Machine-learning estimates, not calculations

1. LaMg3(100)/PbSb2O6(10-12) junction: estimated r²SCAN+rVV10 (remark: this method failed a lab check: work of separation) interface separation energy 3.8 J/m^2
2. Ti3AlN(100)/Cr3C2(101) junction: estimated r²SCAN+rVV10 interface separation energy 4.1 J/m^2
3. Fm-3m DyH2(111) on P-3m1 CaMg2As2(0001): estimated r²SCAN+rVV10 (remark: this method failed a lab check: work of separation) interface separation energy 0.9 J/m^2
4. R-3m Sb(01-15) on Fm-3m PbSe(110): estimated r²SCAN+rVV10 (remark: this method failed a lab check: work of separation) interface separation energy 0.4 J/m^2
5. Pnma NiGe(101) on Fd-3m YRh2(110): estimated r²SCAN+rVV10 interface separation energy 3.6 J/m^2
6. P-6m2 MoP(10-11) on Pnma PdSi(011): estimated r²SCAN+rVV10 interface separation energy 2.8 J/m^2
7. WN(0001)/Ge(111) junction: estimated r²SCAN+rVV10 (remark: this method failed a lab check: work of separation) interface separation energy 3.2 J/m^2
8. ErSb(100)/InP(100) junction: estimated r²SCAN+rVV10 (remark: this method failed a lab check: work of separation) interface separation energy 1.2 J/m^2
9. NbIr(101)/LuNbO4(110) junction: estimated r²SCAN+rVV10 (remark: this method failed a lab check: work of separation) interface separation energy 2 J/m^2
10. Co2AlSi2(0001)/LaZn5(10-10) junction: estimated r²SCAN+rVV10 interface separation energy 2.7 J/m^2
11. Pm-3m LuMg(100) on R-3m Bi4Se3(0001): estimated r²SCAN+rVV10 interface separation energy 3.7 J/m^2
12. ZrAl3(001)/CuAl(10-1) junction: estimated r²SCAN+rVV10 interface separation energy 2.7 J/m^2
13. ZrIr3(100)/Ni3N(0001) junction: estimated r²SCAN+rVV10 interface separation energy 4.9 J/m^2
14. HfMo2(110)/FeSi(110) junction: estimated r²SCAN+rVV10 (remark: this method failed a lab check: work of separation) interface separation energy 4.8 J/m^2
15. Pd7Se4(110)/CuTe(001) junction: estimated r²SCAN+rVV10 interface separation energy 0.9 J/m^2
16. ZrTe(10-10)/TmMg(100) junction: estimated r²SCAN+rVV10 interface separation energy 2.2 J/m^2
17. NbRh3(111)/MoSi2(110) junction: estimated r²SCAN+rVV10 interface separation energy 4.9 J/m^2
18. NiAl(110) bonded to TiO2(001) (brookite structure): estimated r²SCAN+rVV10 (remark: this method failed a lab check: a work of adhesion's change between two substrates) work of interfacial separation per unit area 1.3 J/m^2
19. Ta(111)/Rb2PtCl6(111) junction: estimated r²SCAN+rVV10 (remark: this method failed a lab check: work of separation) interface separation energy 1.8 J/m^2
20. P4/mmm TiAlN2(001) [rock salt (100)] on Pnnm OsP2(010): estimated r²SCAN+rVV10 (remark: this method failed a lab check: work of separation) interface separation energy 2.4 J/m^2
21. Li2Se(111)/Bi2Te2S(0001) junction: estimated r²SCAN+rVV10 interface separation energy 0.4 J/m^2
22. TiC(100)/NbRh3(110) junction: estimated r²SCAN+rVV10 interface separation energy 3.3 J/m^2
23. P63/mmc V2AlC(0001) on Fm-3m Ca(111): estimated r²SCAN+rVV10 interface separation energy 2.4 J/m^2
24. Fm-3m SrCl2(110) on C2/m BaBiO3(111): estimated r²SCAN+rVV10 interface separation energy 0.8 J/m^2